* tetragonal Ga4GeSb2O [I-42m, #121]: ML-HSE06 predicted band-gap energy 0.00 eV
* tetragonal Y2HfTi3Co2Re [I4mm, #107]: ML-r2SCAN E_form -0.15 eV atom⁻¹
* CaAg2Ge2 [I4/mmm]: ML-r2SCAN orientation-averaged linear expansion coefficient α(300 K) 18.3 ×10⁻⁶ K⁻¹
* Al2TiO5 [Pnnm], (221) surface: ML-r2SCAN+rVV10 E_vac − E_VBM 7.39 eV
* tetragonal LaPS4 [I41/acd, #142]: ML-r2SCAN (remark: without LO-TO splitting) highest Γ-point phonon frequency 591 cm⁻¹
* trigonal La6Ga6NiPd2Pt12 [P3m1, #156]: ML-r2SCAN plasma energy ħω_p 3.02 eV
* Zn0.375Cd0.625Se/Al0.625Ga0.375As0.375Sb0.625 on InP(001): ML-HSE06 with spin–orbit coupling (remark: this method failed a lab check) CBM of Al0.625Ga0.375As0.375Sb0.625 relative to Zn0.375Cd0.625Se 1.00 eV
* orthorhombic TlNb3W2O14 [Imm2, #44]: ML-HSE06 predicted band-gap energy 3.52 eV
* tetragonal Zn [I41/amd, #141], dilute Sc solute: ML-r2SCAN solution enthalpy referenced to the pure solute element -0.94 eV
* amorphous Si83Y12Mg5 oxide: an ML model of a learned potential density 2.54 g cm⁻³
* NiRhRuO6 [P-31c]: ML-r2SCAN (remark: without LO-TO splitting) highest Γ-point phonon frequency 656 cm⁻¹
* Ge36As19Te23S22 glass: ML-r2SCAN+rVV10 (remark: a learned potential made the glass) Young's modulus 28.7 GPa